# Output of a DFT surrogate

When I_Se in InGeSe in No. 166 (optimal growth conditions for forming the defect) is calculated with ML-r2SCAN+rVV10 with HSE06 band edges (remark: further charges may be stable), the formation energy (E_F = E_g/2) is 0.7 eV. When Rh_Se in MgInAl₂AsSe₄ in No. 1 is calculated with an ML model of the study of a defect (r2SCAN+rVV10, against HSE06's band edges, with one trapped carrier's self-interaction removed) (remark: further charges may be stable), the defect formation energy at mid-gap under the most favorable growth conditions is 2.6 eV. When O on Se's site in PdIn2SiSe6 in P31 (in the growth that favours it most) is calculated with ML-r2SCAN+rVV10 with HSE06 band edges (remark: further charges may be stable), the formation energy (E_F = E_g/2) is 1.6 eV. When Agᵢ in ScGa₃N₄ in No. 8 is calculated with an ML model of the study of a defect (r2SCAN, against HSE06's band edges) (remark: further charges may be stable), the defect formation energy at mid-gap under the most favorable growth conditions is 4.6 eV.